Neural-network predictions (not calculations)

glassy Ge$_{26}$Se$_{70}$Si$_4$ by ML-r2SCAN+D3 (remark: a learned potential made the glass) => formation energy per atom -0.19 eV/atom
amorphous Si79Ta21 oxynitride with 30% N by ML-r2SCAN (remark: a learned potential made the glass) => formation energy per atom -2.25 eV/atom
amorphous Al45Si30La25 oxide by ML-r2SCAN (remark: a learned potential made the glass) => formation energy per atom -3.24 eV/atom
amorphous Si65Y20Sr8Ta7 oxide by ML-r2SCAN (remark: a learned potential made the glass) => formation energy per atom -3.13 eV/atom